These calculated values have been blurred a little, so none is exact

Formula & Case & Method & Result \\
\hline
4H-silicon carbide & Cl$_\text{C}$-N$_\text{C}$ associate & approximate HSE06 & binding energy E$_{b}$ (> 0 is attractive) for Cl$_\text{C}^{0}$ + N$_\text{C}^{+}$ → (Cl$_\text{C}$-N$_\text{C}$)$^{+}$ 0.38 eV \\
gallium nitride & C$_\text{Ga}$-Li$_\text{Ga}$ associate & approximate HSE06 & binding energy E$_{b}$ (> 0 is attractive) for E$_{F}$ = E$_{v}$ + E$_{g}$/2 1.57 eV \\